Estimates for ideal, clean interfaces

{"formula": "cubic tetrairon nitride (110) deposited on orthorhombic cesium peroxide (011)", "xc": "estimated r2SCAN+rVV10", "remark": "this method failed a lab check: work of separation", "ideal work of separation (W_sep) [J/m^2]": 0.5}
{"formula": "P4/mmm SrNb4O6(001) on Fm-3m LaTe(100)", "xc": "estimated r2SCAN+rVV10", "ideal work of separation (W_sep) [J/m^2]": 1}
{"formula": "Ir(001) on V2C(111) (ζ-Fe2N structure)", "xc": "estimated r2SCAN+rVV10", "remark": "this method has passed no lab check, and failed one on pairs that react", "separation work [J/m^2]": 5.2}
{"formula": "hexagonal molybdenum mononitride (10-10) deposited on cubic YMg (110)", "xc": "estimated r2SCAN+rVV10", "ideal work of separation (W_sep) [J/m^2]": 3.4}
{"formula": "triclinic CaGe2O5 (010) deposited on tetragonal xenon difluoride (101)", "xc": "estimated r2SCAN+rVV10", "ideal work of separation (W_sep) [J/m^2]": 0.4}
{"formula": "iron (110) on sodium fluoride (001)", "xc": "estimated r2SCAN+rVV10", "remark": "this method failed a lab check: a work of adhesion's change between two substrates", "separation work [J/m^2]": 0.5}
{"formula": "hexagonal magnesium (10-11) deposited on tetragonal NbPd3 (112)", "xc": "estimated r2SCAN+rVV10", "ideal work of separation (W_sep) [J/m^2]": 2.9}
{"formula": "titanium (0001) on TaN-ended tungsten carbide-type tantalum nitride (10−11)", "xc": "estimated r2SCAN+rVV10", "remark": "this method has passed no lab check, and failed one on pairs that react", "separation work [J/m^2]": 4.9}
{"formula": "In(101) on Zr-ended ZrB2(0001) (aluminium diboride structure)", "xc": "estimated r2SCAN+rVV10", "remark": "this method has passed no lab check, and failed one on pairs that react", "separation work [J/m^2]": 3}
{"formula": "I4/mcm Hf2Ge(101) on P63/mmc Os(10-11)", "xc": "estimated r2SCAN+rVV10", "ideal work of separation (W_sep) [J/m^2]": 4.9}
{"formula": "lanthanum (001) on Al-ended lithium aluminate (101)", "xc": "estimated r2SCAN+rVV10", "remark": "this method failed a lab check: a work of adhesion's change between two substrates", "separation work [J/m^2]": 2}
{"formula": "rhombohedral antimony (01-15) deposited on orthorhombic molybdenum diphosphide (021)", "xc": "estimated r2SCAN+rVV10", "ideal work of separation (W_sep) [J/m^2]": 1.5}